# Surrogate-model predictions (not simulated directly)

| Compound | Symmetry | Method | Result |
|---|---|---|---|
| film of orthorhombic KAs(001) on orthorhombic AlInN₂(110) [wurtzite (10-10)] | - | ML-r2SCAN+rVV10 with HSE06 band edges | valence band lineup (KAs measured from AlInN₂) 1.67 eV |
| trigonal CaAg₆SiGa₃ | P3̄m1 | ML-r2SCAN | formation energy -0.09 eV atom⁻¹ |
| tetragonal La₂FeO₂ | I4/mmm | ML-r2SCAN | bulk elastic modulus 93 GPa |
| monoclinic Ba₂Sr₂MnCuTa₂O₁₂ | C2/m | ML-r2SCAN | bulk elastic modulus 164 GPa |